- Ag2NiLa2 (No. 38): ML-DFT (r2SCAN) imaginary dielectric function ε_2 (interband only) at 0.75 eV 49.9
- Al19ZrMg16La7Ca7 (No. 63): ML-DFT (r2SCAN) imaginary dielectric function ε_2 (interband only) at 0.75 eV 49.5
- In3RhPd2La3 (No. 225): ML-DFT (r2SCAN) imaginary dielectric function ε_2 (interband only) at 0.75 eV 40.3
- Cu5MgY2 (No. 139): ML-DFT (r2SCAN) imaginary dielectric function ε_2 (interband only) at 0.75 eV 46.0